ML estimates.

Calculations on Ca4Nb2O9 in P2/c with ML-r²SCAN yield an average LO phonon energy of 72.2 meV. With ML-r²SCAN, we obtain for Ag2IrF8 in C2/m a spin-wave bandwidth of 129 meV. With ML-r²SCAN, we obtain for Ca11Pd15Pt21 in I-4 an interband part of Im ε(ω) at a photon energy of 1.25 eV of 35.1. With ML-r²SCAN, we obtain for Cu2RuO5 in Immm an interband part of Im ε(ω) at a photon energy of 1 eV of 10.5.